{"compound": "Ti3Ir2In4", "space_group": "P-6", "method": "ML-r2SCAN meta-GGA", "shear modulus μ [GPa]": 58}
{"compound": "amorphous Ge66Te19Mo8La7 oxide", "method": "ML-r2SCAN with HSE06's shift", "remark": "a learned potential made the glass; this method failed a lab check", "estimated optical band gap Eg from the Tauc plot [eV]": 4.18}